Properties predicted by machine learning for known or invented materials (not first-principles results)

| Compound | Functional | Remark | Schottky barrier to the conduction band [eV] |
|---|---|---|---|
| orthorhombic BaBr2(001) contacted by cubic Nb3Pt(110) | ML-r²SCAN+rVV10 with HSE06 band edges | this method failed a lab check | 1.27 |
| orthorhombic Ag2O3(010) contacted by orthorhombic Cr3C2(001), coincidence cell 2 | ML-r²SCAN+rVV10 with HSE06 band edges | this method failed a lab check | 0.28 |
| orthorhombic AlInN2(010) [wurtzite (10-10)] contacted by fcc Al(111) | ML-r²SCAN+rVV10 with HSE06 band edges | this method failed a lab check | 0.45 |
| rhombohedral SrZrN2(10-14) contacted by hexagonal Cr2AlC(0001) | ML-r²SCAN+rVV10 with HSE06 band edges | this method failed a lab check | -0.16 |
| orthorhombic Sb2Se3(100) contacted by orthorhombic Nb2B3(010) | ML-r²SCAN+rVV10 with HSE06 band edges | this method failed a lab check | 0.58 |
| rhombohedral MgCN2(01-12) contacted by trigonal PtSe2(0001) | ML-r²SCAN+rVV10 with HSE06 band edges | this method failed a lab check | 3.81 |
| cubic CeO2(111) contacted by tetragonal FePt(001) | ML-r²SCAN+rVV10 with HSE06 band edges | this method failed a lab check | 0.78 |
| monoclinic CaTiSiO5(100) contacted by rhombohedral Ti5Al2C3(0001) | ML-r²SCAN+rVV10 with HSE06 band edges | this method failed a lab check | 0.40 |